ML estimates for known or invented materials

* trigonal CaO2H2(0001)/rhombohedral RbYS2(0001) heterojunction: ML-r²SCAN+rVV10 with HSE06 band edges conduction offset (film less substrate) -0.39 eV
* P-4m2 HgCdTe2(001) [zincblende (100)] on R3m InSe(0001): ML-r²SCAN+rVV10 with HSE06 band edges conduction offset (film less substrate) 0.03 eV
* β-YSF(0001)/InSe(0001) (P6_3/mmc) heterojunction: ML-r²SCAN+rVV10 with HSE06 band edges conduction offset (film less substrate) 1.56 eV
* cubic GeTe(100)/cubic InAs(100) heterojunction: ML-r²SCAN+rVV10 with HSE06 band edges conduction offset (film less substrate) 0.59 eV
* C2/c VS4(11-1) on P42/mnm GeO2(110): ML-r²SCAN+rVV10 with HSE06 band edges conduction offset (film less substrate) 1.22 eV
* cubic SrO(100)/cubic CoAl2O4(111) heterojunction: ML-r²SCAN+rVV10 with HSE06 band edges conduction offset (film less substrate) -0.75 eV
* monoclinic ZnWO4(110)/c-BN(110) heterojunction: ML-r²SCAN+rVV10 with HSE06 band edges conduction offset (film less substrate) -3.15 eV
* cubic SrO(100)/tetragonal KrF2(112) heterojunction, coincidence cell 2: ML-r²SCAN+rVV10 with HSE06 band edges conduction offset (film less substrate) 2.82 eV
* orthorhombic Sb2Se3(101)/hexagonal InGaO3(11-20) heterojunction: ML-r²SCAN+rVV10 with HSE06 band edges conduction offset (film less substrate) -0.06 eV
* Pnma Sr2Ge(010) on R-3c Al2O3(11-23), fit 2: ML-r²SCAN+rVV10 with HSE06 band edges conduction offset (film less substrate) -2.35 eV
* orthorhombic Ag3PS4(110)/orthorhombic La3TaO7(100) heterojunction: ML-r²SCAN+rVV10 with HSE06 band edges conduction offset (film less substrate) -2.02 eV
* P63/mmc CaIn2P2(0001) on Cmcm CaSO4(100): ML-r²SCAN+rVV10 with HSE06 band edges conduction offset (film less substrate) -2.19 eV
* cubic SrF2(111)/cubic KCl(100) heterojunction, coincidence cell 2: ML-r²SCAN+rVV10 with HSE06 band edges conduction offset (film less substrate) 0.53 eV
* tetragonal HfO2(101)/trigonal SrSb2O6(11-20) heterojunction: ML-r²SCAN+rVV10 with HSE06 band edges conduction offset (film less substrate) 2.19 eV
* tetragonal TlInSe2(211)/orthorhombic RuAs2(010) heterojunction, coincidence cell 2: ML-r²SCAN+rVV10 with HSE06 band edges conduction offset (film less substrate) 0.22 eV
* hexagonal K3P(10-10)/KNdOS(102) (P4/nmm) heterojunction: ML-r²SCAN+rVV10 with HSE06 band edges (remark: 4f levels left out) conduction offset (film less substrate) -0.83 eV
* cubic ZnSe(111)A/4H-CdBr2(0001) [4H polytype] heterojunction: ML-r²SCAN+rVV10 with HSE06 band edges conduction offset (film less substrate) 1.23 eV
* R-3m LaCuO2(01-12) on Fm-3m YN(100): ML-r²SCAN+rVV10 with HSE06 band edges conduction offset (film less substrate) 1.24 eV
* orthorhombic SiS2(100)/tetragonal PbTiO3(100) heterojunction: ML-r²SCAN+rVV10 with HSE06 band edges conduction offset (film less substrate) -0.26 eV
* trigonal MgBr2(0001)/monoclinic As2Te3(001) heterojunction: ML-r²SCAN+rVV10 with HSE06 band edges conduction offset (film less substrate) 1.69 eV
* tetragonal Nd2O2Te(101)/monoclinic TiS3(001) heterojunction: ML-r²SCAN+rVV10 with HSE06 band edges (remark: 4f levels left out) conduction offset (film less substrate) 1.88 eV
* trigonal CaZn2As2(0001)/cubic MgAl2O4(110) heterojunction: ML-r²SCAN+rVV10 with HSE06 band edges conduction offset (film less substrate) -1.96 eV
* F-43m BN(100) on R-3 BaSnF6(10-10): ML-r²SCAN+rVV10 with HSE06 band edges conduction offset (film less substrate) 3.00 eV
* hexagonal CdSe(10-10)/tetragonal Ba2SnO4(001) heterojunction: ML-r²SCAN+rVV10 with HSE06 band edges conduction offset (film less substrate) -1.79 eV